Rough figures, taken from calculations and perturbed at random

polar orthorhombic hafnium oxide (space group Pca21), substitutional aluminum on the hafnium site complexed with substitutional silicon on the hafnium site by approximate hybrid DFT (HSE06) => binding energy (positive if they attract) (Al_Hf(-1) + Si_Hf(-2) → Al_Hf–Si_Hf(-3)) 0.71 eV